TlPbVCl6 in P312 was studied in ML-r2SCAN+U+rVV10, where its bulk modulus B_0 equals 23.1 GPa.

Within ML-r2SCAN+rVV10, C13H16BNO2 in C2/c is found to have a conduction-band effective mass of 5.5 m_0.

Within ML-r2SCAN with hybrid band edges, an a-P0.6Ge0.4O1.67N0.42/4H-SiC stack (remark: a learned potential made the glass; this method failed a lab check) is found to have a conduction-edge offset (insulator minus the semiconductor) of 2.51 eV.

amorphous As38Ge6Se56 was studied in ML-r2SCAN+D3 (remark: a learned potential made the glass), where its ΔE_f equals -0.05 eV atom⁻¹.